Machine-learning estimates:

[ML-r2SCAN] Sb3SeS3 (P-6): Drude plasma energy ħΩ_p = 3.19 eV